Provenance: each value below was estimated by a machine-learned model emulating the named method, and none was calculated or measured. Some random noise has been added.

System: the Pt(111)-on-SrMoO4(001) (scheelite structure) interface carrying Si at 1/4 monolayer coverage (remark: this method failed a lab check: a work of adhesion's change between two substrates); functional: estimated r2SCAN+rVV10; relaxed adhesion energy (work per area to split the interface, minimized over which surface keeps the impurity): about 0.93 J/m2.
Estimated relaxed work of separation (cost per unit area of detaching the film, with the impurity on the more favourable face) for the Ta(110)/wurtzite-type GaN(10-10) junction incorporating O at a coverage of 1/2 ML (remark: this method failed its lab check) (estimated r2SCAN+rVV10): about 1.7 J/m2.
The value we adopt for the estimated HSE06 pairwise binding energy of a single Zn atom replacing Ge and a single Si atom replacing O in adjacent positions in the GeO2 (P3121) lattice (remark: all defects neutral) is about 6.15 eV.
The estimated HSE06 prediction for the neutral-pair binding energy of Cd occupying one Hf site adjacent to Bi on the O sublattice in polar orthorhombic HfO2 is 3.8 eV.
Going by estimated r2SCAN, the interface segregation energy (referenced to the dopant inside the semiconductor, negative if the best interface site attracts it) for a single Si atom replacing Ge at an interface site in the TiGe2/Ge(111) stack (remark: an idealized interface) should be 0.2 eV.
For reference, the estimated HSE06 defect-defect binding energy for SiGe (F-43m) with an interstitial Ni atom sitting right next to Na at an interstitial site (remark: all defects neutral) is 1.2 eV.
The estimated r2SCAN prediction for the interfacial segregation energy (energy at the preferred interface site, taking the semiconductor interior as zero) of Sc at an interstitial site sitting between the amorphous La2O3 film and the Si(001) surface (remark: an idealized interface; a learned potential made the glass) is -1.1 eV.
For the first-neighbour pair formed by Cr substituting for Ge and one Al atom in an interstitial position in SiGe, ordered as zinc blende (the real alloy is random), we find the estimated HSE06 pair dissociation energy (energy needed to split the neutral pair into isolated neutral defects) to be 2.59 eV.
The predicted association energy (energy released on pairing, with all species neutral) for Ag substituting for Cu immediately neighbouring one O atom in an interstitial position in Cu2O (Pn-3m), using estimated HSE06, is -0.22 eV.
Estimated HSE06 binding energy (energy released when two neutral defects form a neutral pair) for one Bi atom in place of a host Sc atom paired with Sb occupying one O site at nearest-neighbour distance in Sc2O3 (Ia-3): 3.9 eV.
Modelling Au at an interstitial site at the Si(001) face beneath a layer of V3Ge (remark: an idealized interface) with estimated r2SCAN, one finds that the segregation energy per dopant atom is about -3.0 eV.
We report the estimated HSE06 neutral-pair binding energy (positive when the pair is more stable than its separate neutral parts) for one Fe atom in an interstitial position and one Ag atom in place of a host Ge atom side by side in germanium as about 1.64 eV.
Within the estimated HSE06 approximation, the neutral complex binding energy for the 1NN complex of vanadium substituting for Si with one Mn atom in an interstitial position in SiGe, ordered as zinc blende (the real alloy is random) takes the value 1.6 eV.
The estimated HSE06 functional places the stepwise interstitial binding energy for Au at an interstitial site attached to a vacant site bordered by four Sb in substitutional positions in Ge (Fd-3m) (remark: all defects neutral) at 2.7 eV.
In this work, the pairwise binding energy for a single Au interstitial next to one Ti atom in place of a host B atom in BN (P63/mmc) (remark: all defects neutral) at the estimated HSE06 level is 3.54 eV.
Note that the estimated r2SCAN best-site segregation energy for substitutional Bi at the interface between amorphous AlO1.29N0.14 and Si(001) (remark: an idealized interface; a learned potential made the glass) is -0.4 eV.
As for Cr(110) on LaScO3(100) (orthorhombic perovskite structure) with C at a dose of 8.7e14 cm^-2 trapped beneath the film (remark: this method failed a lab check: a work of adhesion's change between two substrates), the work of separation after relaxation with estimated r2SCAN+rVV10 comes out at about 1.4 J/m².
